Estimated by a model fitted to DFT

When orthorhombic HfSi2(010) grown on cubic SrO(100) is calculated with estimated r2SCAN+rVV10 (remark: this method failed a lab check: work of separation), the separation work is 2.44 J m⁻².
When β-Mo2N(101) grown on α-BiNbO4(010) is calculated with estimated r2SCAN+rVV10 (remark: this method failed a lab check: work of separation), the separation work is 2.37 J m⁻².
We ran estimated r2SCAN+rVV10 on Co(0001)/RuO2(110) (rutile structure) (remark: this method has passed no lab check, and failed one on pairs that react) and found that its ideal work of separation (W_sep) is 2.8 J m⁻².
We ran estimated r2SCAN+rVV10 on hexagonal TaS2(0001) grown on tetragonal SnO2(101) (remark: this method failed a lab check: work of separation) and found that its separation work is 0.4 J m⁻².
When Sr(111)/BaF2(110) (fluorite structure) is calculated with estimated r2SCAN+rVV10 (remark: this method failed a lab check: a work of adhesion's change between two substrates), the ideal work of separation (W_sep) is 0.49 J m⁻².
When hexagonal perovskite Ba5Ta4O15(0001) grown on rhombohedral MnTiO3(01-12) is calculated with estimated r2SCAN+rVV10, the separation work is 0.82 J m⁻².
When fcc Pd(111) grown on cubic LuMg(110) is calculated with estimated r2SCAN+rVV10, the separation work is 4.61 J m⁻².
When tetragonal Sr3Ti2O7(001) grown on cubic ScPdSb(100) is calculated with estimated r2SCAN+rVV10, the separation work is 0.72 J m⁻².
When tetragonal Cu2HgGeS4(110) grown on cubic NaCl(100) is calculated with estimated r2SCAN+rVV10, the separation work is 0.25 J m⁻².
We ran estimated r2SCAN+rVV10 on trigonal TiTe2(0001) grown on tetragonal PdHg(110) and found that its separation work is 0.84 J m⁻².
When tetragonal Mo2B(211) grown on face-centered cubic Ni(110) is calculated with estimated r2SCAN+rVV10, the separation work is 4.53 J m⁻².
When orthorhombic CaAg(111) grown on hexagonal NbSi2(10-11) is calculated with estimated r2SCAN+rVV10, the separation work is 2.01 J m⁻².